Estimates for ideal, clean interfaces

film of C2/m HgCdO$_{2}$(11$\bar{1}$) on P4$_{2}$/mnm MnO$_{2}$(101) by ML-r2SCAN+rVV10 -> work of separation (WoS) 1.3 J/m²
film of Im$\bar{3}$m V(110) on R$\bar{3}$m CdCl$_{2}$(0001) by ML-r2SCAN+rVV10 (remark: this method failed a lab check: work of separation) -> work of separation (WoS) 1.8 J/m²
P-6m2 WC(10-10) on Pnnm In4Te3(010) by ML-r2SCAN+rVV10 (remark: this method failed a lab check: work of separation) -> work of separation (WoS) 0.8 J/m²
film of P2$_{1}$/m ZrTe$_{3}$(10$\bar{1}$) on Fd$\bar{3}$m LaRu$_{2}$(110) by ML-r2SCAN+rVV10 -> work of separation (WoS) 2.5 J/m²
P63/mmc CuS(0001) on R-3m Sb(0001) by ML-r2SCAN+rVV10 -> work of separation (WoS) 0.7 J/m²
film of Fm$\bar{3}$m Co(110) on Pm$\bar{3}$m CsPbBr$_{3}$(100) by ML-r2SCAN+rVV10 (remark: this method failed a lab check: work of separation) -> work of separation (WoS) 1.3 J/m²
film of Fm$\bar{3}$m NdTe(100) on P$\bar{4}$m2 CdZnTe$_{2}$(100) [zincblende (110)] by ML-r2SCAN+rVV10 (remark: this method failed a lab check: work of separation) -> work of separation (WoS) 0.7 J/m²
film of I$\bar{4}$ ZnGa$_{2}$Te$_{4}$(100) on Fm$\bar{3}$m LaP(100) by ML-r2SCAN+rVV10 -> work of separation (WoS) 0.6 J/m²